Output of a DFT surrogate for real and hypothetical materials.

1. BiS2F (C2/c, no. 15): ML-r2SCAN+U shifted to the HSE06 gap photovoltaic efficiency limit of a 0.5 μm film from direct optical transitions 19.0 %
2. Cs4CaScAgBr4Cl6 (P1, no. 1): ML-r2SCAN shifted to the HSE06 gap + spin-orbit coupling photovoltaic efficiency limit of a 0.5 μm film from direct optical transitions 0.1 %
3. Cu3H3AuOF12 (Ibam, no. 72): ML-r2SCAN+rVV10 shifted to the HSE06 gap photovoltaic efficiency limit of a 0.5 μm film from direct optical transitions 2.2 %
4. Ba2YBi2Te6RuO4 (P-1, no. 2): ML-r2SCAN shifted to the HSE06 gap photovoltaic efficiency limit of a 0.5 μm film from direct optical transitions 19.6 %
5. Pd3H3NOSe2 (P21/c, no. 14): ML-r2SCAN+rVV10 shifted to the HSE06 gap photovoltaic efficiency limit of a 0.5 μm film from direct optical transitions 18.9 %
6. Ba4In2S2Se5 (P4/mbm, no. 127): ML-r2SCAN+rVV10 shifted to the HSE06 gap photovoltaic efficiency limit of a 0.5 μm film from direct optical transitions 3.2 %
7. Zr5Br10Cl6F4 (P-4m2, no. 115): ML-r2SCAN+rVV10 shifted to the HSE06 gap photovoltaic efficiency limit of a 0.5 μm film from direct optical transitions 0.7 %
8. Na3La3Ti2Te8Se8 (P1): ML-r2SCAN+rVV10 shifted to the HSE06 gap photovoltaic efficiency limit of a 0.5 μm film from direct optical transitions 26.7 %
9. InCdPO4 (Pna21): ML-r2SCAN shifted to the HSE06 gap photovoltaic efficiency limit of a 0.5 μm film from direct optical transitions 2.6 %
10. ordered Mg2Ge0.75Si0.25 (Pm-3m, no. 221): ML-r2SCAN shifted to the HSE06 gap + spin-orbit coupling photovoltaic efficiency limit of a 0.5 μm film from direct optical transitions 2.5 %
11. Cs3InSe3 (P213): ML-r2SCAN+rVV10 shifted to the HSE06 gap photovoltaic efficiency limit of a 0.5 μm film from direct optical transitions 2.9 %
12. GdBiFe2O6 (R3, no. 146): ML-r2SCAN+U shifted to the HSE06 gap photovoltaic efficiency limit of a 0.5 μm film from direct optical transitions 1.8 %
13. Sr3Ca3Te2O12 (C2): ML-r2SCAN shifted to the HSE06 gap photovoltaic efficiency limit of a 0.5 μm film from direct optical transitions 0.0 %
14. C9H12I4O (P21, no. 4): ML-r2SCAN+rVV10 shifted to the HSE06 gap photovoltaic efficiency limit of a 0.5 μm film from direct optical transitions 7.9 %
15. Sn3Ge19Si4 (C2): ML-r2SCAN+rVV10 shifted to the HSE06 gap photovoltaic efficiency limit of a 0.5 μm film from direct optical transitions 20.9 %
16. Nb3Se8Br4 (R3, no. 146): ML-r2SCAN+rVV10 shifted to the HSE06 gap photovoltaic efficiency limit of a 0.5 μm film from direct optical transitions 23.8 %
17. KLi4TlBi2Br12 (R-3, no. 148): ML-r2SCAN+rVV10 shifted to the HSE06 gap photovoltaic efficiency limit of a 0.5 μm film from direct optical transitions 0.7 %
18. InMoO4 (P-3m1, no. 164): ML-r2SCAN+U shifted to the HSE06 gap photovoltaic efficiency limit of a 0.5 μm film from direct optical transitions 0.0 %
19. Rb2TeSe4 (C2/m, no. 12): ML-r2SCAN+rVV10 shifted to the HSE06 gap photovoltaic efficiency limit of a 0.5 μm film from direct optical transitions 22.9 %
20. SrNb(BO3)2 (P-1): ML-r2SCAN shifted to the HSE06 gap photovoltaic efficiency limit of a 0.5 μm film from direct optical transitions 12.7 %
21. FeN4H8F2 (C2/m, no. 12): ML-r2SCAN+rVV10 shifted to the HSE06 gap photovoltaic efficiency limit of a 0.5 μm film from direct optical transitions 0.0 %
22. CsKCa2As2 (P4mm): ML-r2SCAN+rVV10 shifted to the HSE06 gap photovoltaic efficiency limit of a 0.5 μm film from direct optical transitions 12.3 %
23. LaCoSeO6 (P312, no. 149): ML-r2SCAN+U shifted to the HSE06 gap photovoltaic efficiency limit of a 0.5 μm film from direct optical transitions 0.0 %
24. NOF3 (Aem2, no. 39): ML-r2SCAN+rVV10 shifted to the HSE06 gap photovoltaic efficiency limit of a 0.5 μm film from direct optical transitions 0.0 %
25. Cs2Gd10Te2SeS19 (Cc, no. 9): ML-r2SCAN shifted to the HSE06 gap photovoltaic efficiency limit of a 0.5 μm film from direct optical transitions 13.2 %
26. RbPdAsF6 (C2, no. 5): ML-r2SCAN+U shifted to the HSE06 gap photovoltaic efficiency limit of a 0.5 μm film from direct optical transitions 0.3 %
27. Cs3ZnH5 (P1, no. 1): ML-r2SCAN shifted to the HSE06 gap photovoltaic efficiency limit of a 0.5 μm film from direct optical transitions 0.0 %
28. K2TcH9 (P-62m): ML-r2SCAN shifted to the HSE06 gap photovoltaic efficiency limit of a 0.5 μm film from direct optical transitions 0.0 %
29. Ga2S3 (Fddd, no. 70): ML-r2SCAN shifted to the HSE06 gap photovoltaic efficiency limit of a 0.5 μm film from direct optical transitions 3.3 %
30. NaRbInBr6 (C2, no. 5): ML-r2SCAN+rVV10 shifted to the HSE06 gap photovoltaic efficiency limit of a 0.5 μm film from direct optical transitions 10.8 %
31. CsAg3F6 (P1): ML-r2SCAN shifted to the HSE06 gap photovoltaic efficiency limit of a 0.5 μm film from direct optical transitions 25.9 %
32. Cs2CdF4 (Pbam): ML-r2SCAN shifted to the HSE06 gap photovoltaic efficiency limit of a 0.5 μm film from direct optical transitions 0.0 %